Values estimated by a neural network for possibly hypothetical materials:

Calculations on a BaI2(100)/Lu2O3(100) heterostructure with ML-r2SCAN+rVV10 with HSE06 band edges yield a valence offset (film less substrate) of 1.08 eV.

Calculations on a LaYO3(001)/HfO2(001) (Pbca) heterostructure, lattice match 2 with ML-r2SCAN+rVV10 with HSE06 band edges yield a valence offset (film less substrate) of 0.64 eV.

With ML-r2SCAN+rVV10 with HSE06 band edges, we obtain for P-3m1 BaMg2As2(0001) on P42/mnm TiO2(100) a valence offset (film less substrate) of 2.88 eV.

Calculations on I41/amd ZrSiO4(100) on Pm-3m BaSnO3(110) with ML-r2SCAN+rVV10 with HSE06 band edges yield a valence offset (film less substrate) of -0.39 eV.

With ML-r2SCAN+rVV10 with HSE06 band edges, we obtain for P63/mmc MoTe2(0001) on I41/a CaZnF4(112) a valence offset (film less substrate) of 4.93 eV.

Calculations on a Sr3As4(010)/Sb2Se3(100) heterostructure with ML-r2SCAN+rVV10 with HSE06 band edges yield a valence offset (film less substrate) of 0.72 eV.

Calculations on a BiOBr(001)/MgAl2Se4(0001) heterostructure with ML-r2SCAN+rVV10 with HSE06 band edges yield a valence offset (film less substrate) of -2.51 eV.

Calculations on a BaHCl(001)/CdCl2(0001) heterostructure with ML-r2SCAN+rVV10 with HSE06 band edges yield a valence offset (film less substrate) of 2.69 eV.

With ML-r2SCAN+rVV10 with HSE06 band edges, we obtain for an InSe(0001) (P-6m2)/BaIn2O4(100) (Pnma) heterostructure a valence offset (film less substrate) of 0.64 eV.

With ML-r2SCAN+rVV10 with HSE06 band edges, we obtain for a SnO(001)/WSe2(0001) heterostructure a valence offset (film less substrate) of 0.65 eV.

With ML-r2SCAN+rVV10 with HSE06 band edges, we obtain for a TiO2(100) (P42/mnm)/SrH2(100) heterostructure a valence offset (film less substrate) of -1.11 eV.

Calculations on an AlAs(110)/Sb2Te3(0001) heterostructure with ML-r2SCAN+rVV10 with HSE06 band edges yield a valence offset (film less substrate) of -0.50 eV.

Calculations on a CaF2(111)/rhombohedral Al2O3(0001) heterostructure with ML-r2SCAN+rVV10 with HSE06 band edges yield a valence offset (film less substrate) of -2.30 eV.

With ML-r2SCAN+rVV10 with HSE06 band edges, we obtain for P3221 SiO2(01-11) on Pm-3m BaZrO3(100), fit 3 a valence offset (film less substrate) of -1.61 eV.

Calculations on Fm-3m Ar(111) on F-43m InP(100) with ML-r2SCAN+rVV10 with HSE06 band edges yield a valence offset (film less substrate) of -5.98 eV.

With ML-r2SCAN+rVV10 with HSE06 band edges, we obtain for a BaTiSi3O9(0001)/SrF2(111) heterostructure a valence offset (film less substrate) of 2.27 eV.